ML estimates.

Task: estimate the ML-DFT (r2SCAN) result for the V2NH (01-12) surface (space group No. 166).
Answer: work function 3.72 eV

Q: What does ML-DFT-PBEsol give for TiHf5Te4 (space group No. 65)?
A: The shear modulus is 35.0 GPa.

Q: What does an ML model of a dielectric-dependent hybrid + SOC give for the interface of KTa0.75Nb0.25O3 with strontium stannate, pseudomorphic on PbSnO3(001) (remark: this method failed a lab check)?
A: The hole barrier from the first layer into the second is 0.63 eV.

Task: estimate the ML-r²SCAN+rVV10 result for glassy lead zirconium tellurium oxide (Zr/(Pb+Zr+Te) = 0.34, Te/(Pb+Zr+Te) = 0.1) (remark: a learned potential made the glass).
Answer: Young's modulus 43.9 GPa

Task: estimate the ML-DFT (r2SCAN) result for the CrBa2N3 (001) surface (space group No. 64).
Answer: work function 2.32 eV

Task: estimate the ML-DFT (r2SCAN) result for the Zr5N6 (0001) surface (space group No. 193).
Answer: surface energy 1.53 J/m2

Q: What does ML-DFT (r2SCAN) give for the AuCu3/AlGaAs2(001) contact?
A: The interface energy is 0.92 J/m².

Q: What does ML-DFT (r2SCAN) give for AuIrTa (space group No. 44)?
A: The estimated band gap is 0.00 eV.

Q: What does ML-DFT (r2SCAN) give for Zn4AuCu4 (space group No. 139)?
A: The formation energy is -0.09 eV/atom.

Task: estimate the ML-r²SCAN+rVV10 with HSE06 band edges result for gallium antimonide (110)/NaErS2(0001) (remark: 4f levels left out).
Answer: valence offset (film less substrate) -0.16 eV

Q: What does ML-DFT (r2SCAN) give for the GaRh2Sr2 (010) surface (space group No. 15)?
A: The surface energy is 0.88 J/m2.

Q: What does ML-DFT (r2SCAN) give for amorphous SiO2/HfO2 with a mixed-oxide dipole layer (75% Sn, 25% Tl) (remark: a learned potential made the glass; this method failed a lab check; the HfO2 is largely crystalline)?
A: The threshold shift is -0.335 V.

Q: What does ML-DFT (r2SCAN) give for Sr2P (space group No. 194)?
A: The phonon-limited resistivity at 300 K is 43.1 μΩ cm.

Q: What does ML-DFT (r2SCAN) give for the GaNiYH2 (11-24) surface (space group No. 194)?
A: The surface energy is 1.29 J/m2.

Task: estimate the ML-DFT (r2SCAN) result for the GaK7As2 (001) surface (space group No. 12).
Answer: adsorption energy of H by r2SCAN -0.20 eV

Task: estimate the ML-r²SCAN with HSE06 band edges result for the PdBi2/aluminum nitride (000-1) contact (remark: this method failed a lab check).
Answer: electron barrier 3.45 eV

Task: estimate the ML-DFT (r2SCAN) result for the (10-11) surface of Ti3Fe14B2 (space group P3221).
Answer: surface energy 2.51 J/m2

Q: What does ML-DFT (r2SCAN) give for CaCdZn2S4 (space group I-42m) (at 300 K)?
A: The isotopically pure lattice thermal conductivity is 4.4 W/(m K).

Q: What does an ML model of a learned potential give for glassy Ga–Ge–S (11 at.% Ga, 33 at.% Ge and 56 at.% S)?
A: The density is 3.39 g/cm³.

Task: estimate the ML-DFT (r2SCAN) result for CuNi2Sc6 (space group No. 71).
Answer: formation energy -0.27 eV/atom

Q: What does ML-r²SCAN with HSE06 band edges give for a Ca vacancy (V_Ca) in Mg3CaGeN4 (space group No. 88) (in the growth that favours it most) (remark: further charges may be stable)?
A: The formation energy with Fermi level in mid gap is 3.04 eV.

Task: estimate the ML-PBEsol + SOC result for In4Zn2YSrF4 (space group No. 115).
Answer: phonon-limited resistivity at 300 K 36.2 μΩ cm

Task: estimate the ML-r²SCAN+rVV10 result for ZrClBr (space group No. 8) (temperature: 300).
Answer: mean lattice thermal conductivity with one isotope of each element at 300 K by the Boltzmann equation in r2SCAN 15.0 W/(m K)

Task: estimate the ML-DFT (r2SCAN) result for La2Ti6Sb (space group Fm-3m).
Answer: estimated band gap 0.00 eV

Q: What does ML-r²SCAN+rVV10 give for amorphous Ni74Zr26 oxide (remark: a learned potential made the glass)?
A: The formation energy is -2.30 eV/atom.

Q: What does an ML model of the study of a defect (r²SCAN, against HSE06's band edges, with one trapped carrier's self-interaction removed) give for a N-for-O substitution (N_O) in SrO3 (space group No. 41) (remark: further charges may be stable)?
A: The defect's formation energy in mid-gap, under the growth that favours it is 2.21 eV.

Q: What does ML-r²SCAN+rVV10 give for RhCrRb2S4 (space group No. 15)?
A: The mean electron effective mass is 6.2 m_e.

Q: What does ML-DD-r²SCANH with spin-orbit coupling give for Ag2KBr3 (space group No. 63)?
A: The estimated band gap is 4.31 eV.

Q: What does ML-r²SCAN+rVV10 give for glassy tin zirconium zinc oxide (Zr/(Sn+Zr+Zn) = 0.35, Zn/(Sn+Zr+Zn) = 0.18) (remark: a learned potential made the glass)?
A: The density is 6.04 g/cm³.

Q: What does ML-DFT (r2SCAN) give for NiSb on ZnSe(001)?
A: The interface energy is 0.98 J/m².

Task: estimate the ML-hybrid DFT (HSE06) result for InV(PO4)2 (space group P1).
Answer: estimated band gap 3.12 eV

Task: estimate the ML-r²SCAN with HSE06 band edges result for GdSi2 on AlGaN2(0001) (remark: this method failed a lab check; 4f levels left out).
Answer: electron barrier 1.11 eV